Wherever a method is named below, the value is a machine-learned estimate of what it would give, not a calculation or measurement. Some random noise has been added.

Here the neutral-pair binding energy (positive when the pair is more stable than its separate neutral parts) for the B_i defect as a nearest neighbour of the W_i defect in GaP is given by ML-predicted HSE06 as 2.0 eV.
For the pair binding energy (energy of the isolated neutral defects minus that of the neutral pair) for one Na atom in place of a host Hf atom and a vacancy left by a missing O atom in adjacent positions in the polar orthorhombic HfO2 lattice, the ML-predicted HSE06 value is about 7.29 eV.
The ML-predicted HSE06 value of the defect-defect binding energy for Sb substituting for O next to the As-on-O substitution in wurtzite BeO (remark: all defects neutral) is 2.6 eV.
The association energy (energy released on pairing, with all species neutral) that ML-predicted HSE06 assigns to the O interstitial in the first coordination shell of an interstitial H atom in orthorhombic Si2N2O is 4.1 eV.
Based on ML-predicted HSE06, the pair dissociation energy (energy needed to split the neutral pair into isolated neutral defects) for the 1NN complex of an interstitial Au atom with an interstitial Fe atom in cubic BN is estimated at about 3.0 eV.
The ML-predicted HSE06 number for the binding energy (neutral pair relative to its separate neutral parts, positive if bound) of AlAs containing Co at a site normally held by Al and Te at a site normally held by As as nearest neighbours is 1.0 eV.
In ML-predicted HSE06, the binding energy (energy released when two neutral defects form a neutral pair) associated with Bi on the B sublattice immediately neighbouring a single N vacancy in bulk hexagonal BN is 5.2 eV.
Here the binding energy (cost of moving the two defects far apart, all species neutral) for a complex of the Sb-on-Zn substitution and an empty Zn lattice site at nearest-neighbour separation in ZnSe (F-43m) is given by ML-predicted HSE06 as about 3.0 eV.
Density functional theory with ML-predicted HSE06 puts the pair binding energy for a pair of adjacent defects in zinc-blende CdTe comprising a single Cu atom replacing Cd and interstitial Al (remark: all defects neutral) at 1.90 eV.
When a single Mn interstitial paired with a single C atom replacing O at nearest-neighbour distance in wurtzite ZnO is treated with ML-predicted HSE06, the neutral binding energy (referenced to the two isolated neutral defects, positive if pairing is favoured) is 4.2 eV.
As for the nearest-neighbour configuration of an interstitial Cu atom and one N atom in an interstitial position in ZnSe (remark: all defects neutral), the pair binding energy with ML-predicted HSE06 comes out at 2.8 eV.
The ML-predicted HSE06 functional places the neutral-pair binding energy for C on the O sublattice and the Cl interstitial in adjacent positions in the α-Al2O3 lattice at about 3.3 eV.
The ML-predicted HSE06 value of the pairwise binding energy for substitutional Pd on the Al site and an interstitial Na atom in adjacent positions in the Al2O3 (R-3c) lattice (remark: all defects neutral) is about 1.6 eV.
